Within ML-HSE06, a H interstitial defect in CoP₂ in P2₁/c (remark: further charges may be stable) is found to have a transition level above valence band (+1/0) of 0.65 eV.
MoMgSn(21̄1̄1) in P3₂12 was studied in ML-RPBE, where its adsorption energy of H by RPBE equals -0.70 eV.
Within ML-r²SCAN+rVV10, the interface between CuAu(101) and CaTiO₃(001) (orthorhombic perovskite structure) (remark: this method failed a lab check) is found to have a work of separation of 0.85 J/m².
Within ML-HSE06 + SOC, InₓGa₁₋ₓAs (x = 0.9375)/InAs₁₋ₓSbₓ (x = 0.1875), strained to InAs (001) (remark: this method failed a lab check) is found to have an electron barrier from the first layer into the second of 0.04 eV.
amorphous Ge0.9In0.1O1.95 on SiGe3 was studied in ML-r²SCAN with hybrid band edges (remark: a learned potential made the glass; this method failed a lab check), where its electron barrier equals 0.70 eV.
KAg₂VO₄ in I4̄2m was studied in ML-r²SCAN, where its electronic permittivity by r2SCAN equals 4.23.
Within ML-r²SCAN, Na3La4Hg8 in R3 is found to have a formation energy of -0.45 eV/atom.
RbSnPS₄ in P2₁/m was studied in ML-r²SCAN+rVV10, where its formation energy equals -0.72 eV/atom.
Within ML-r²SCAN+rVV10, a-Hf-Ca-B-O (cation ratio Hf:Ca:B = 53:26:21) (remark: a learned potential made the glass) is found to have a Young's modulus of 106 GPa.
a-Ga-Al-Ta-O (cation ratio Ga:Al:Ta = 48:32:20) was studied in ML-r²SCAN (remark: a learned potential made the glass), where its static dielectric constant equals 11.4.
amorphous Si/Ti-doped Al₂O₃ (14 cation % Si and 7 cation % Ti) was studied in ML-r²SCAN (remark: a learned potential made the glass), where its predicted gap with tail states equals 3.23 eV.
β-AlInₓGa₁₋ₓO₃ (x = 0.25)/β-AlGaO₃, strained to β-Al₁.₂₅Ga₀.₇₅O₃ (010) was studied in an ML model of a dielectric-dependent hybrid + SOC (remark: this method failed a lab check), where its electron barrier from the first layer into the second equals 0.58 eV.